{"compound": "FrCdH3", "space_group": "No. 194", "method": "ML-r2SCAN+rVV10", "predicted bandgap energy [eV]": 2.75}
{"compound": "(100)-oriented OsSnTe surface", "space_group": "No. 14", "method": "ML-r2SCAN+rVV10", "ionization potential (IP) [eV]": 4.81}